{"formula": "I4/mmm NbGa3(112)/P-4m2 InGaAs2(100) [zincblende (110)] Schottky contact", "xc": "ML-r2SCAN+rVV10 with HSE06 band edges", "remark": "this method failed a lab check", "electron barrier [eV]": 0.0}
{"formula": "MoAgAsS", "sg": "R3m, rhombohedral", "case": "Cl_S", "xc": "ML-r2SCAN+rVV10 with HSE06 band edges", "remark": "further charges may be stable", "transition level above valence band (+1/0) [eV]": 0.8}
{"formula": "Fm-3m InTe(100)/I-43m Li3NbO4(100) Schottky contact", "xc": "ML-r2SCAN+rVV10 with HSE06 band edges", "remark": "this method failed a lab check", "electron barrier [eV]": 2.1}
{"formula": "sulvanite-type copper tantalum telluride", "case": "W_Ta", "xc": "ML-HSE06", "remark": "further charges may be stable", "transition level above valence band (+1/0) [eV]": 1.0}